However they are worded, all statements below give machine-learned estimates of the named method's results, not calculations or measurements. Some random noise has been added.

Question: For the Mn_i defect at the interface between TaB (relaxed from COD 2310099) and Si(110) (remark: an idealized interface), what is the interfacial segregation energy in ML-estimated r2SCAN? Answer: -1.39 eV.
ML-estimated r2SCAN puts the dopant segregation energy (best interface site relative to the semiconductor interior, negative if the interface is preferred) for a single Mn interstitial at the interface that SiGe(001) forms with CaGe (CrB type) (remark: an idealized interface) at -1.0 eV.
System: a single Hf interstitial at the interface of Mg on Si(001) (remark: an idealized interface); functional: ML-estimated r2SCAN; minimum segregation energy (interface minus semiconductor interior, at the most favourable site): -1.4 eV.
The minimum segregation energy (interface minus semiconductor interior, at the most favourable site) that ML-estimated r2SCAN assigns to substitutional Zn on the Si site at the plane of contact between YGa2 (relaxed from COD 1523117) and Si(111) (remark: an idealized interface) is about -2.5 eV.
The bulk-to-interface segregation energy for TiAl2 (relaxed from COD 1528043) on Si(111) with one B atom in an interstitial position at the interface (remark: an idealized interface), according to ML-estimated r2SCAN, is about -3.0 eV.
For Na at an interstitial site at the Si(001) face beneath a layer of La5Si3 (relaxed from COD 1531377) (remark: an idealized interface), we find the ML-estimated r2SCAN minimum segregation energy (interface minus semiconductor interior, at the most favourable site) to be -0.9 eV.
The ML-estimated r2SCAN prediction for the segregation energy (best interface site versus semiconductor bulk, negative values favour pile-up) of a single O interstitial at an interface site in the Cr/Ge(001) stack (remark: an idealized interface) is -1.34 eV.
ML-estimated r2SCAN | one Li atom in an interstitial position at the interface of La5Si3 on Si(001) (remark: an idealized interface) | minimum segregation energy (interface minus semiconductor interior, at the most favourable site) | -0.4 eV
